Machine-learning estimates, not calculations

Within surrogate r2SCAN+rVV10, P63/mmc NiSb(10-10) on I4/mcm Fe2B(001) is found to have a work of separation of 2.66 J/m². cubic Xe(110) with a cubic LaNi2(110) overlayer was studied in surrogate r2SCAN+rVV10 (remark: this method failed a lab check: work of separation), where its work of separation equals 0.23 J/m². tetragonal YSi2(101) with a hexagonal Mg(10-11) overlayer was studied in surrogate r2SCAN+rVV10, where its work of separation equals 1.43 J/m². cubic Si(100) with a tetragonal BaWO4(112) overlayer was studied in surrogate r2SCAN+rVV10, where its work of separation equals 1.05 J/m². Within surrogate r2SCAN+rVV10, P6/mmm SrPd5(0001) on P6/mmm ZrB2(10-11) is found to have a work of separation of 4.05 J/m². tetragonal MoO2(001) with a hexagonal Pt2B(0001) overlayer was studied in surrogate r2SCAN+rVV10, where its work of separation equals 1.94 J/m². P4/nmm ThOS(001) on P-3m1 MgO2H2(0001) was studied in surrogate r2SCAN+rVV10, where its work of separation equals 0.29 J/m². Within surrogate r2SCAN+rVV10, tetragonal YPO4(100) with an orthorhombic Nb5B6(010) overlayer (remark: this method failed a lab check: work of separation) is found to have a work of separation of 1.4 J/m². hexagonal WSe2(0001) with a cubic DyH2(111) overlayer was studied in surrogate r2SCAN+rVV10 (remark: this method failed a lab check: work of separation), where its work of separation equals 0.63 J/m². Within surrogate r2SCAN+rVV10, cubic Be2C(111) with a cubic Na2S(111) overlayer is found to have a work of separation of 0.28 J/m². Within surrogate r2SCAN+rVV10, tetragonal HfO2(100) with a cubic Nb3Te(110) overlayer (remark: this method failed a lab check: work of separation) is found to have a work of separation of 2.35 J/m². Within surrogate r2SCAN+rVV10, hexagonal Ti2AlC(0001) with a cubic LuIr2(110) overlayer is found to have a work of separation of 5 J/m². tetragonal Na2HgO2(001) with a cubic SiGe(110) overlayer was studied in surrogate r2SCAN+rVV10, where its work of separation equals 0.33 J/m². rhombohedral Ti5Al2C3(0001) with a tetragonal TaMoN(001) overlayer was studied in surrogate r2SCAN+rVV10, where its work of separation equals 3.54 J/m². Within surrogate r2SCAN+rVV10, the K(110)/HfSi2(111) interface (remark: this method has passed no lab check, and failed one on pairs that react) is found to have a work of separation of 1.11 J/m². Within surrogate r2SCAN+rVV10, orthorhombic KCuO2(110) with a hexagonal MoC(10-11) overlayer (remark: this method failed a lab check: work of separation) is found to have a work of separation of 2.49 J/m².